Compound & Space group & Functional & Mean electron mass [electron masses] \\
\hline
YZrCr2WO9 & R3m & ML-DFT (r2SCAN) & 2.22 \\
Nb1 O7 Sm3 & P$\bar{1}$, no. 2 & ML-DFT (r2SCAN) & 2.36 \\
Br14 Cr1 Cs2 Pb2 W1 & P1, no. 1 & ML-r2SCAN+U+rVV10 & 6.0 \\
V3BrI7 & Cm & ML-r2SCAN+U+rVV10 & 5.2 \\
Bi2 Cr2 Mn1 S1 Se6 & C2/m, no. 12 & ML-DFT (r2SCAN) & 1.07 \\
SiGe3C2O12 & Cc & ML-r2SCAN+rVV10 & 0.65 \\
SrCa3LuIn3O10 & Cm & ML-DFT (r2SCAN) & 0.38 \\
Ba1 Mo1 Pb1 S4 & P2$_1$/m, no. 11 & ML-r2SCAN+rVV10 & 1.48 \\
F14 K5 V3 & Cccm, no. 66 & ML-r2SCAN+U & 48 \\
Na2Li2TiS4 & C222 & ML-r2SCAN+rVV10 & 2.03 \\
K2Sn2S5 & Cmce & ML-r2SCAN+rVV10 & 0.61 \\
As1 Br2 La3 S5 & R$\bar{3}$m, no. 166 & ML-r2SCAN+rVV10 & 1.24 \\
Mg1 N1 O2 & R3m, no. 160 & ML-r2SCAN+U & 4.2 \\
Bi1 Gd1 O6 V2 & R3c, no. 161 & ML-DFT (r2SCAN) & 2.8 \\
As2 Mn1 O6 Si1 & P$\bar{1}$, no. 2 & ML-r2SCAN+U & 1.71 \\
Cl6 Na1 Te1 Tl1 & P312, no. 149 & ML-r2SCAN+rVV10 & 1.36 \\